Surrogate-model predictions

Within ML-r2SCAN+rVV10, Li(110) on ScB2(10−11) (aluminium diboride structure) (remark: this method has passed no lab check, and failed one on pairs that react) is found to have a work of separation of 1.89 J m⁻².

Within ML-r2SCAN+rVV10, the tetragonal NbRu(101)/3C-Ag(110) interface is found to have a work of separation of 2.55 J m⁻².

the orthorhombic IrSi(011)/tetragonal AgInSe2(101) interface was studied in ML-r2SCAN+rVV10 (remark: this method failed a lab check: work of separation), where its work of separation equals 1.37 J m⁻².

Within ML-r2SCAN+rVV10, the fcc Cu(111)/α-Tl(10-11) interface is found to have a work of separation of 1.73 J m⁻².

Pd(001) in contact with SiO2(001) (α-cristobalite structure) was studied in ML-r2SCAN+rVV10 (remark: this method failed a lab check: a work of adhesion's change between two substrates), where its work of separation equals 1.7 J m⁻².

Within ML-r2SCAN+rVV10, Fm-3m Rh(100) on P-6m2 ZrTe(10-10) is found to have a work of separation of 2.51 J m⁻².

the tetragonal HgCdTe2(100) [zincblende (110)]/orthorhombic Sb2Se3(100) interface was studied in ML-r2SCAN+rVV10, where its work of separation equals 0.21 J m⁻².

the WC-type ZrTe(10-11)/trigonal SrSb2O6(10-11) interface was studied in ML-r2SCAN+rVV10 (remark: this method failed a lab check: work of separation), where its work of separation equals 3.2 J m⁻².

the cubic Mg3NF3(100)/rock-salt NiO(100) interface was studied in ML-r2SCAN+rVV10, where its work of separation equals 2.25 J m⁻².

K(110) in contact with VB(101) (CrB structure) was studied in ML-r2SCAN+rVV10 (remark: this method has passed no lab check, and failed one on pairs that react), where its work of separation equals 1.17 J m⁻².

Within ML-r2SCAN+rVV10, the face-centered cubic Al(110)/zircon-type NbBO4(100) interface (remark: this method failed a lab check: work of separation) is found to have a work of separation of 1.56 J m⁻².

Within ML-r2SCAN+rVV10, the cubic MgPd(111)/tetragonal NbP(101) interface is found to have a work of separation of 2.71 J m⁻².

the hexagonal NbAu2(10-10)/tetragonal FePd(101) interface was studied in ML-r2SCAN+rVV10, where its work of separation equals 4.51 J m⁻².

the full-Heusler Co2FeAl(110)/tetragonal Nb5Se4(100) interface was studied in ML-r2SCAN+rVV10, where its work of separation equals 1.38 J m⁻².

the face-centered cubic Pt(110)/tetragonal Bi2O2Te(103) interface was studied in ML-r2SCAN+rVV10 (remark: this method failed a lab check: work of separation), where its work of separation equals 2.2 J m⁻².

Within ML-r2SCAN+rVV10, the L12 ThRh3(100)/orthorhombic Sb2Se3(100) interface (remark: this method failed a lab check: work of separation) is found to have a work of separation of 2.61 J m⁻².